tetragonal zirconium silicon selenide (001)/tetragonal strontium orthotitanate (001) interface
functional: ML-r2SCAN+rVV10
remark: this method failed a lab check
work of separation: 0.4 J/m²

Sr₂YMnO₅ (No. 5)
functional: ML-r2SCAN+U+rVV10
estimated band gap: 1.8 eV

bilayer RuOCl2
functional: ML-r2SCAN+rVV10
remark: this method failed a lab check
work of separation: 0.27 J/m²

KSeF₅ (No. 57)
functional: ML-r2SCAN+rVV10
energy of formation: -2.3 eV/atom